Estimates for ideal, clean interfaces

{"formula": "Im-3m Fe(111) on P63/mmc Ru(0001)", "xc": "estimated r²SCAN+rVV10", "interface separation energy [J/m2]": 4.37}
{"formula": "hexagonal Pt2B(0001) on a monoclinic MoO2(100) substrate", "xc": "estimated r²SCAN+rVV10", "interface separation energy [J/m2]": 1.53}
{"formula": "P63/mmc TiSe(10-10) on Pm-3n V3Sn(110)", "xc": "estimated r²SCAN+rVV10", "interface separation energy [J/m2]": 3.51}
{"formula": "L12 ScRh3(110) on a cubic Ca(111) substrate", "xc": "estimated r²SCAN+rVV10", "interface separation energy [J/m2]": 2.95}
{"formula": "orthorhombic SrSi6N8(010) on a hexagonal MoTe2(0001) substrate", "xc": "estimated r²SCAN+rVV10", "interface separation energy [J/m2]": 0.35}
{"formula": "KMgF3(110)–Ir(111) interface", "xc": "estimated r²SCAN+rVV10", "remark": "this method failed a lab check: a work of adhesion's change between two substrates", "work of interfacial separation per unit area [J/m2]": 0.53}
{"formula": "cubic LaSn3(100) on a fergusonite GdNbO4(010) substrate", "xc": "estimated r²SCAN+rVV10", "remark": "this method failed a lab check: work of separation", "interface separation energy [J/m2]": 0.96}
{"formula": "cubic AgBr(100) on a tetragonal BiOCl(001) substrate", "xc": "estimated r²SCAN+rVV10", "interface separation energy [J/m2]": 0.44}
{"formula": "SrO-terminated SrTiO3(001)–In(101) interface", "xc": "estimated r²SCAN+rVV10", "remark": "this method failed a lab check: a work of adhesion's change between two substrates", "work of interfacial separation per unit area [J/m2]": 0.62}
{"formula": "cubic VN(100) on a hexagonal HfB2(11-20) substrate", "xc": "estimated r²SCAN+rVV10", "interface separation energy [J/m2]": 3.07}
{"formula": "orthorhombic YF3(010) on a cubic ZnSe2(110) substrate", "xc": "estimated r²SCAN+rVV10", "interface separation energy [J/m2]": 0.32}
{"formula": "orthorhombic BaCu2Se2(100) on a cubic SrS(100) substrate", "xc": "estimated r²SCAN+rVV10", "interface separation energy [J/m2]": 1.02}
{"formula": "tetragonal Sr2TiO4(001) on a tetragonal Bi2OS2(001) substrate", "xc": "estimated r²SCAN+rVV10", "interface separation energy [J/m2]": 0.8}
{"formula": "cubic RuAl(110) on a monoclinic As2Se3(010) substrate", "xc": "estimated r²SCAN+rVV10", "remark": "this method failed a lab check: work of separation", "interface separation energy [J/m2]": 1.61}
{"formula": "cubic LaSn3(111) on a cubic Mo3Si(100) substrate", "xc": "estimated r²SCAN+rVV10", "interface separation energy [J/m2]": 2.73}
{"formula": "MgB2(10−11)–Rh(001) interface", "xc": "estimated r²SCAN+rVV10", "remark": "this method has passed no lab check, and failed one on pairs that react", "work of interfacial separation per unit area [J/m2]": 4.47}
{"formula": "P63/mmc Tc(0001) on P63mc ZnS(0001)A", "xc": "estimated r²SCAN+rVV10", "remark": "this method failed a lab check: work of separation", "interface separation energy [J/m2]": 1.94}
{"formula": "Pd(111) on MoSi2(101) (molybdenum disilicide structure)", "xc": "estimated r²SCAN+rVV10", "remark": "this method has passed no lab check, and failed one on pairs that react", "work of interfacial separation per unit area [J/m2]": 4.38}
{"formula": "hexagonal Zn(0001) on a rhombohedral Ba2PCl(10-14) substrate", "xc": "estimated r²SCAN+rVV10", "remark": "this method failed a lab check: work of separation", "interface separation energy [J/m2]": 0.94}
{"formula": "β-Mn-type Mo3Al2C(110) on an orthorhombic Sr3GeO(100) substrate", "xc": "estimated r²SCAN+rVV10", "remark": "this method failed a lab check: work of separation", "interface separation energy [J/m2]": 1.87}
{"formula": "L12 ThRh3(100) on a CsCl-type HoHg(100) substrate", "xc": "estimated r²SCAN+rVV10", "interface separation energy [J/m2]": 4.29}
{"formula": "hexagonal Ti2AlC(0001) on a cubic GaAs(110) substrate", "xc": "estimated r²SCAN+rVV10", "remark": "this method failed a lab check: work of separation", "interface separation energy [J/m2]": 3.02}
{"formula": "ZnO(11−20)–Ca(001) interface", "xc": "estimated r²SCAN+rVV10", "remark": "this method failed a lab check: a work of adhesion's change between two substrates", "work of interfacial separation per unit area [J/m2]": 1.81}
{"formula": "cubic Si(110) on a cubic ZnS(100) substrate", "xc": "estimated r²SCAN+rVV10", "interface separation energy [J/m2]": 1.42}